1. HfO2(H2VO2)2·H2O (P21/c): ML-HSE estimated energy gap 3.24 eV
2. NiGe2O5 (Pmn2_1, orthorhombic): ML-HSE estimated energy gap 3.29 eV
3. PtCo3Se8 (P-4, tetragonal): ML-HSE estimated energy gap 0.00 eV
4. Mg10La7N12O3 (P-3m1, trigonal): ML-HSE estimated energy gap 0.00 eV